# Values estimated by a neural network for known or invented materials (not simulated directly)

ML-r2SCAN predicts that orthorhombic VZn5 (space group Cmmm) has a highest spin moment in any atom-centred sphere of 1.83 μB.
ML-r2SCAN+rVV10 gives monoclinic C10H10Br4FeN2 (space group C2/c) a highest spin moment in any atom-centred sphere of 3.60 μB.
ML-r2SCAN predicts that orthorhombic CeNiGa2 (space group Cmcm) has a highest spin moment in any atom-centred sphere of 0.85 μB.
ML-r2SCAN+U predicts that orthorhombic HgNi(SeO3)2 (space group Cmc2_1) has a highest spin moment in any atom-centred sphere of 1.73 μB.
ML-r2SCAN predicts that monoclinic Ba2Zn2SnMo2O12 (space group C2) has a highest spin moment in any atom-centred sphere of 0.64 μB.
ML-r2SCAN predicts that VRhCuZn (space group P4mm) has a highest spin moment in any atom-centred sphere of 1.17 μB.
ML-r2SCAN predicts that monoclinic Tb2Al2Fe3CuOs2Pt2 (space group Cm) (remark: 4f moments left out) has a highest spin moment in any atom-centred sphere of 2.90 μB.
ML-r2SCAN gives rhombohedral Sc8BeCo7B4 (space group R3m) a highest spin moment in any atom-centred sphere of 0.91 μB.